{"compound": "amorphous Ni47La23Nb20Al10 oxide", "method": "ML-r2SCAN+rVV10", "remark": "a learned potential made the glass", "Young's modulus [GPa]": 93}
{"compound": "La0.45Hf0.4Al0.08W0.07O1.805 glass", "method": "ML-r2SCAN+rVV10", "remark": "a learned potential made the glass", "Young's modulus [GPa]": 98}
{"compound": "amorphous Si40C19H33N8 at 2.372 g/cm³", "method": "ML-r2SCAN+rVV10", "remark": "a learned potential made the glass", "Young's modulus [GPa]": 142}
{"compound": "Zn0.59Mg0.41O glass", "method": "ML-r2SCAN+rVV10", "remark": "a learned potential made the glass", "Young's modulus [GPa]": 100}
{"compound": "Sn0.2Ge0.16Te0.64 glass", "method": "ML-r2SCAN+rVV10", "remark": "a learned potential made the glass", "Young's modulus [GPa]": 24}
{"compound": "aluminum zinc hafnium oxynitride glass (Zn/(Al+Zn+Hf) = 0.04, Hf/(Al+Zn+Hf) = 0.02, N/(N+O) = 0.13)", "method": "ML-r2SCAN+rVV10", "remark": "a learned potential made the glass", "Young's modulus [GPa]": 170}
{"compound": "amorphous Ge70Al20P10 oxide", "method": "ML-r2SCAN+rVV10", "remark": "a learned potential made the glass", "Young's modulus [GPa]": 54}
{"compound": "In0.52Ga0.39W0.09O1.635 glass", "method": "ML-r2SCAN+rVV10", "remark": "a learned potential made the glass", "Young's modulus [GPa]": 103}
{"compound": "silicon boron aluminum oxynitride glass (B/(Si+B+Al) = 0.23, Al/(Si+B+Al) = 0.11, N/(N+O) = 0.29)", "method": "ML-r2SCAN+rVV10", "remark": "a learned potential made the glass", "Young's modulus [GPa]": 100}
{"compound": "B0.72Si0.28O1.64 glass", "method": "ML-r2SCAN+rVV10", "remark": "a learned potential made the glass", "Young's modulus [GPa]": 32}
{"compound": "Nb0.38Sb0.08Te0.05Se0.49 glass", "method": "ML-r2SCAN+rVV10", "remark": "a learned potential made the glass", "Young's modulus [GPa]": 51}
{"compound": "amorphous Zr70Si30", "method": "ML-r²SCAN", "remark": "a learned potential made the glass; the modulus is about 15% above a fully relaxed glass's", "Young's modulus [GPa]": 119}
{"compound": "Ge0.13As0.11S0.76 glass", "method": "ML-r2SCAN+rVV10", "remark": "a learned potential made the glass", "Young's modulus [GPa]": 12}
{"compound": "Ti0.63Te0.37O2 glass", "method": "ML-r2SCAN+rVV10", "remark": "a learned potential made the glass", "Young's modulus [GPa]": 76}
{"compound": "glassy W0.43La0.42Si0.15", "method": "ML-r²SCAN", "remark": "a learned potential made the glass; the modulus is about 15% above a fully relaxed glass's", "Young's modulus [GPa]": 61}
{"compound": "amorphous Al52C48 oxynitride with 56% N", "method": "ML-r2SCAN+rVV10", "remark": "a learned potential made the glass", "Young's modulus [GPa]": 156}
{"compound": "Hf0.9Mg0.07Nb0.03O1.94 glass", "method": "ML-r2SCAN+rVV10", "remark": "a learned potential made the glass", "Young's modulus [GPa]": 149}
{"compound": "silicon boron aluminum oxynitride glass (B/(Si+B+Al) = 0.25, Al/(Si+B+Al) = 0.11, N/(N+O) = 0.64)", "method": "ML-r2SCAN+rVV10", "remark": "a learned potential made the glass", "Young's modulus [GPa]": 171}
{"compound": "silicon strontium boron oxynitride glass (Sr/(Si+Sr+B) = 0.29, B/(Si+Sr+B) = 0.09, N/(N+O) = 0.59)", "method": "ML-r2SCAN+rVV10", "remark": "a learned potential made the glass", "Young's modulus [GPa]": 101}
{"compound": "glassy Fe0.54Y0.21Si0.12B0.13", "method": "ML-r²SCAN", "remark": "a learned potential made the glass; the modulus is about 15% above a fully relaxed glass's", "Young's modulus [GPa]": 101}
{"compound": "amorphous Sn60Sb34Si6 oxide", "method": "ML-r2SCAN+rVV10", "remark": "a learned potential made the glass", "Young's modulus [GPa]": 107}
{"compound": "amorphous Ge13Si87", "method": "ML-r2SCAN+rVV10", "remark": "a learned potential made the glass", "Young's modulus [GPa]": 99}
{"compound": "C-H glass (32 at.% H, balance C, mass density 2.213 g cm⁻³)", "method": "ML-r2SCAN+rVV10", "remark": "a learned potential made the glass", "Young's modulus [GPa]": 253}
{"compound": "Ge0.03Si0.4Se0.57 glass", "method": "ML-r2SCAN+rVV10", "remark": "a learned potential made the glass", "Young's modulus [GPa]": 21}
{"compound": "amorphous In55Ag37Cr8 oxide", "method": "ML-r2SCAN+rVV10", "remark": "a learned potential made the glass", "Young's modulus [GPa]": 83}
{"compound": "amorphous Ni74Zn26 oxynitride with 34% N", "method": "ML-r2SCAN+rVV10", "remark": "a learned potential made the glass", "Young's modulus [GPa]": 98}
{"compound": "Si0.38As0.28Sb0.34 glass", "method": "ML-r2SCAN+rVV10", "remark": "a learned potential made the glass", "Young's modulus [GPa]": 49}
{"compound": "glassy Fe0.46Ta0.15B0.39", "method": "ML-r²SCAN", "remark": "a learned potential made the glass; the modulus is about 15% above a fully relaxed glass's", "Young's modulus [GPa]": 224}
{"compound": "amorphous Y89Bi11 oxide", "method": "ML-r2SCAN+rVV10", "remark": "a learned potential made the glass", "Young's modulus [GPa]": 102}
{"compound": "W0.7In0.18Te0.12 glass", "method": "ML-r2SCAN+rVV10", "remark": "a learned potential made the glass", "Young's modulus [GPa]": 109}
{"compound": "glassy Hf0.39Ti0.34Y0.27", "method": "ML-r²SCAN", "remark": "a learned potential made the glass; the modulus is about 15% above a fully relaxed glass's", "Young's modulus [GPa]": 61}
{"compound": "silicon boron oxynitride glass (B/(Si+B) = 0.39, N/(N+O) = 0.36)", "method": "ML-r2SCAN+rVV10", "remark": "a learned potential made the glass", "Young's modulus [GPa]": 94}